Estimates for ideal, clean interfaces

Ga(010) on Si-ended Mo5Si3(110) (W5Si3 structure) by estimated r²SCAN+rVV10 (remark: this method has passed no lab check, and failed one on pairs that react) → interfacial work of separation 1.96 J m⁻²
Cmcm ZrSi(001) on Cmcm Ta3N5(001) by estimated r²SCAN+rVV10 (remark: this method failed a lab check: work of separation) → interfacial work of separation 3.28 J m⁻²